The room-temperature ML-estimated volume per atom of CrH6C2SN9O comes to 10.95 Å³.
The room-temperature ML-estimated volume per atom of PrNdI4 (praseodymium neodymium iodide) comes to 36.5 Å³.
The room-temperature ML-estimated volume per atom of BiHgS2Cl comes to 24.5 Å³.